Estimates for ideal, clean interfaces

1. I4/mmm Mn2Au(110) on P-62m CaAgAs(10-10): ML-estimated r2SCAN+rVV10 (remark: this method failed a lab check: work of separation) interfacial work of separation 1.96 J/m2
2. IrO$_2$(100) on top of VS$_4$(11$\bar{1}$): ML-estimated r2SCAN+rVV10 (remark: this method failed a lab check: work of separation) interfacial work of separation 0.82 J/m2